{"formula": "KLiMgSnTe4", "sg": "P2/c", "xc": "ML-hybrid DFT (HSE06)", "estimated least direct gap [eV]": 1.45}
{"formula": "Ni2HgF6", "sg": "Immm", "xc": "ML-DFT (r2SCAN)", "estimated least direct gap [eV]": 2.00}
{"formula": "La4CoO8", "sg": "Cmmm", "xc": "ML-r2SCAN+U", "estimated least direct gap [eV]": 1.54}
{"formula": "LiNa2K3P6O18", "sg": "#2", "xc": "ML-DFT (r2SCAN)", "estimated least direct gap [eV]": 6.08}
{"formula": "ScGa3N4", "sg": "P63mc", "xc": "ML-DFT (r2SCAN)", "estimated least direct gap [eV]": 2.57}
{"formula": "ULa6O12", "sg": "#148", "xc": "ML-DFT (r2SCAN)", "estimated least direct gap [eV]": 2.33}
{"formula": "Fe2Au4CuRb7", "sg": "#7", "xc": "ML-DFT (r2SCAN)", "estimated least direct gap [eV]": 0.48}
{"formula": "Ba7At9Br2Cl3", "sg": "#4", "xc": "ML-hybrid DFT (HSE06)", "estimated least direct gap [eV]": 4.14}
{"formula": "Hf4CsON5", "sg": "#166", "xc": "ML-PBE0", "estimated least direct gap [eV]": 3.66}
{"formula": "Sc2Be3B3P3O18", "sg": "#190", "xc": "ML-hybrid DFT (HSE06)", "estimated least direct gap [eV]": 6.24}
{"formula": "AgP2", "sg": "#14", "xc": "ML-r2SCAN+rVV10", "estimated least direct gap [eV]": 0.98}
{"formula": "CrAg3O3F3", "sg": "#146", "xc": "ML-hybrid DFT (HSE06)", "estimated least direct gap [eV]": 2.25}
{"formula": "Sc4AlN5", "sg": "Cc", "xc": "ML-DFT (r2SCAN)", "estimated least direct gap [eV]": 1.25}
{"formula": "CdCu2P8", "sg": "#14", "xc": "ML-hybrid DFT (HSE06)", "estimated least direct gap [eV]": 1.53}
{"formula": "WMgBe2S6", "sg": "#7", "xc": "ML-r2SCAN+rVV10", "estimated least direct gap [eV]": 1.42}
{"formula": "RbCuSiTe2S", "sg": "C2221", "xc": "ML-r2SCAN+rVV10", "estimated least direct gap [eV]": 1.69}